Machine-learning estimates, not calculations

We ran ML-r²SCAN+rVV10 on a fcc lead(111)/titanium disilicide (021) (Cmcm) junction and found that its work of separation is 1.36 J m⁻². When a cubic lanthanum monosulfide (100)/orthorhombic ruthenium diantimonide (110) junction is calculated with ML-r²SCAN+rVV10 (remark: this method failed a lab check: work of separation), the work of separation is 1.48 J m⁻². When a chalcopyrite-type CuPN₂(101)/tetragonal calcium hydride iodide (001) junction is calculated with ML-r²SCAN+rVV10, the work of separation is 0.44 J m⁻². When a cubic ScPt₃(111)/hexagonal Nb₄AlC₃(0001) junction is calculated with ML-r²SCAN+rVV10, the work of separation is 4.75 J m⁻². When a zircon-type tantalum borate (110)/orthorhombic magnesium tetraboride (001) junction is calculated with ML-r²SCAN+rVV10, the work of separation is 2.06 J m⁻². When an orthorhombic Y₄C₅(010)/monoclinic zirconium triselenide (001) junction is calculated with ML-r²SCAN+rVV10 (remark: this method failed a lab check: work of separation), the work of separation is 1.93 J m⁻². We ran ML-r²SCAN+rVV10 on scandium nitride (001) covered by silver(001) (remark: this method failed its lab check) and found that its work of separation is 1.04 J m⁻². We ran ML-r²SCAN+rVV10 on a CrB-type tantalum monoboride (010)/hexagonal chromium disilicide (101̄0) junction (remark: this method failed a lab check: work of separation) and found that its work of separation is 5.05 J m⁻². When a fcc aluminum(100)/hexagonal tantalum diboride (101̄2) junction is calculated with ML-r²SCAN+rVV10, the work of separation is 3.15 J m⁻². We ran ML-r²SCAN+rVV10 on an orthorhombic SrSi₆N₈(100)/trigonal lithium hexafluorozirconate (101̄0) junction and found that its work of separation is 1.6 J m⁻². We ran ML-r²SCAN+rVV10 on Ta-ended tungsten carbide-structured tantalum nitride (101̄2) covered by CuZn(110) (remark: this method has passed no lab check, and failed one on pairs that react) and found that its work of separation is 3.35 J m⁻². When a tetragonal dihafnium silicide (001)/rhombohedral rubidium iodate (112̄0) junction is calculated with ML-r²SCAN+rVV10 (remark: this method failed a lab check: work of separation), the work of separation is 6.12 J m⁻². When a β′-TaRu(101)/rhombohedral bismuth telluride (0001) junction is calculated with ML-r²SCAN+rVV10 (remark: this method failed a lab check: work of separation), the work of separation is 1.94 J m⁻². When a C49 zirconium disilicide (010)/tetragonal dimolybdenum boride (101) junction is calculated with ML-r²SCAN+rVV10, the work of separation is 4.76 J m⁻². When a rhombohedral titanium(III) oxide (0001)/hexagonal cobalt(0001) junction is calculated with ML-r²SCAN+rVV10, the work of separation is 2.79 J m⁻². We ran ML-r²SCAN+rVV10 on a cubic LuNiSb(110)/orthorhombic barium germanate (001) junction and found that its work of separation is 0.97 J m⁻². We ran ML-r²SCAN+rVV10 on Fm-3m LiCl(100) on Cmcm AgCuS(010) and found that its work of separation is 0.27 J m⁻². We ran ML-r²SCAN+rVV10 on an orthorhombic germanium selenide (001)/trigonal CaCd₂P₂(0001) junction and found that its work of separation is 0.43 J m⁻². We ran ML-r²SCAN+rVV10 on an orthorhombic SrSn(010)/cuprite cuprous oxide (111) junction (remark: this method failed a lab check: work of separation) and found that its work of separation is 1.53 J m⁻². We ran ML-r²SCAN+rVV10 on a hexagonal Sc₅Si₃(0001)/hexagonal lanthanum(0001) junction and found that its work of separation is 2.51 J m⁻². We ran ML-r²SCAN+rVV10 on a δ-Ni₂Si(101)/rhombohedral RbLaSe₂(0001) junction (remark: this method failed a lab check: work of separation) and found that its work of separation is 0.42 J m⁻². We ran ML-r²SCAN+rVV10 on a wolframite indium niobate (111̄)/cubic calcium oxide (100) junction and found that its work of separation is 1.11 J m⁻². When Fm-3m HfN(100) on F-43m InSb(110) is calculated with ML-r²SCAN+rVV10 (remark: this method failed a lab check: work of separation), the work of separation is 1.23 J m⁻². When a bcc sodium(100)/orthorhombic CaAg(001) junction is calculated with ML-r²SCAN+rVV10, the work of separation is 0.79 J m⁻².